# Surrogate-model predictions (not simulated directly)

ML-r2SCAN+rVV10 predicts that a-SnO$_2$–HfO$_2$–SiO$_2$–WO$_3$ (44 mol% SnO$_2$, 28 mol% HfO$_2$, 15 mol% SiO$_2$, 13 mol% WO$_3$) (remark: a learned potential made the glass) has a density of 6.6 g cm⁻³. ML-r2SCAN+rVV10 gives RbSr$_3$Br$_7$ (C2/m, #12) an electron effective mass m* of 0.4 m_e. ML-r2SCAN+U+rVV10 gives the (211) surface of Cu2CdFe4 (I41/a) an electron work function of 4.3 eV. ML-r²SCAN predicts that the V$_5$Si$_3$/InAlP$_2$(110) interface has an interfacial energy per unit area (γ$_{int}$) of 1.4 J/m^2. ML-r²SCAN gives CuUS$_3$ (Pnma, #62) a bulk elastic modulus of 69 GPa. ML-r²SCAN gives Ba$_2$Pt$_6$GaP (R$\bar{3}$m, #166) a modulus of rigidity of 31 GPa. ML-r²SCAN predicts that a (100)-oriented In$_3$As$_2$P surface (Imm2, #44) has a r2SCAN-calculated adsorption energy E$_{ads}$ for NH$_3$ of -0.9 eV. ML-r2SCAN+rVV10 gives Ge3SnS8 (P-42m) a modulus of rigidity of 17 GPa. ML-r²SCAN predicts that a (11$\bar{2}$1)-oriented Au$_2$Pt surface (P$\bar{6}$2m, #189) has an E$_{surf}$ of 1.1 J/m^2. ML-r2SCAN+rVV10 predicts that the (102) surface of KNaTl2Cl8 (I-4) has an E$_{surf}$ of 0.2 J/m^2. ML-PBEsol+U predicts that LaVO$_4$ (I4$_1$/amd, #141) has an ε$_∞$ of 4.0. ML-r²SCAN predicts that the (321) surface of SrPd4Si12 (Im-3) has an electron work function of 4.3 eV. ML-r²SCAN predicts that Ni$_2$Pd$_6$Ag (P$\bar{6}$m2, #187) has an estimated electronic band gap of 0.0 eV. ML-r²SCAN gives ZrNbWN$_5$ (Cmc2$_1$, #36) (remark: without LO-TO splitting) a highest optical phonon frequency at Γ of 948 cm⁻¹. ML-r2SCAN with HSE06 band edges predicts that a N-on-Ge antisite (N$_\text{Ge}$) in chalcopyrite BeGeN$_2$ (remark: further charges may be stable) has an acceptor ionization energy (0/-) of 3.1 eV. ML-r2SCAN+rVV10 predicts that the hexagonal MoS$_2$(0001)/tetragonal AgLaOS(001) interface (remark: this method failed a lab check) has a work of separation of 0.7 J/m^2. ML-r²SCAN gives Mn$_5$Ru$_3$ (Cmmm, #65) a modulus of rigidity of 93 GPa. ML-r2SCAN and r2SCAN+rVV10 predicts that Cs2ZnBr4 (P21) has a low-frequency dielectric constant of 6.1. ML-LDA gives Sr$_2$Bi$_4$Ti$_5$O$_{18}$ (P4mm, #99) a bulk elastic modulus of 110 GPa. ML-r2SCAN+rVV10 with HSE06 band edges predicts that a Ra monovacancy in tetragonal Ra₃DyTe₄Br (No. 140) (remark: further charges may be stable; 4f levels left out) has an acceptor ionization energy (0/-) of 0.4 eV. ML-r2SCAN with HSE06's shift predicts that a-ZrO$_2$–TiO$_2$–La$_2$O$_3$ (50.8 mol% ZrO$_2$, 43.4 mol% TiO$_2$, 5.8 mol% La$_2$O$_3$) (remark: a learned potential made the glass; this method failed a lab check) has an estimated Tauc optical gap of 4.3 eV. ML-r2SCAN+U predicts that ZnV$_{11}$O$_{16}$ (C222, #21) has a bulk elastic modulus of 184 GPa. ML-r2SCAN+rVV10 with HSE06 band edges predicts that orthorhombic BaZnF$_4$(110) grown on monoclinic SnNb$_2$O$_6$(100) has a ΔE$_v$ (film relative to the substrate) of -3.0 eV. ML-r2SCAN and r2SCAN+rVV10 predicts that MgSb$_2$S$_4$ (R$\bar{3}$m, #166) has an ε$_∞$ of 10. ML-r2SCAN with HSE06 band edges gives substitutional O on the P site (O$_\text{P}$) in Zn$_2$Ge$_2$AsP$_3$ (C2, #5) (at the defect's most favorable μ limit) (remark: further charges may be stable) a formation energy for E$_F$ in the middle of the band gap of 2.0 eV. ML-r2SCAN+D3 predicts that a-Ge$_{20}$Sb$_7$Te$_{62}$Se$_{11}$ (at.%) (remark: a learned potential made the glass) has a form. energy of 0.0 eV atom⁻¹. ML-r2SCAN with HSE06's shift gives a-SiO$_2$–Al$_2$O$_3$–ZnO (72.6 mol% SiO$_2$, 19 mol% Al$_2$O$_3$, 8.3 mol% ZnO) (remark: a learned potential made the glass; this method failed a lab check) an estimated Tauc optical gap of 5.8 eV. ML-r2SCAN+rVV10 predicts that the (001) surface of Cs3Zn2CoF9 (P-4c2) has an IP of 3.4 eV. ML-r²SCAN gives RaNb$_2$O$_6$ (C222$_1$, #20) a hole effective mass of 4 m_e. an ML model of the study of adsorption in HSE06 (starting from r2SCAN+rVV10's structures) predicts that a (11$\bar{3}$)-oriented LaBiPdS$_5$ surface (P2$_1$/c, #14) has an energy of adsorption of CO from the Heyd–Scuseria–Ernzerhof (HSE06) functional of -0.6 eV. ML-r²SCAN gives Ag$_2$AuBr$_6$ (P2$_1$/c, #14) an enthalpy of formation of -0.3 eV atom⁻¹. ML-r²SCAN predicts that RaGdCuS$_3$ (Cmcm, #63) has an electronic part of the relative permittivity at the r²SCAN level of 6.1.